Learned estimates of DFT results:

Formula & Space group & Method & Remark & Result \\
\hline
amorphous 34.6Al2O3-22.8B2O3-42.5SiO2 (mol%) & - & ML-r²SCAN+rVV10 & a learned potential made the glass & per-atom formation energy -2.92 eV/atom \\
Na2Cr2HfS6 & C2/m & ML-r²SCAN & - & shear modulus G 31.7 GPa \\
amorphous Si0.73Mg0.14Sr0.13O1.483N0.165 & - & ML-r²SCAN & a learned potential made the glass & ΔE_form -2.76 eV/atom \\
BaTiW29Al4Sb2Sr32 & Cmmm, No. 65 & ML-r²SCAN & - & shear modulus G 20.4 GPa \\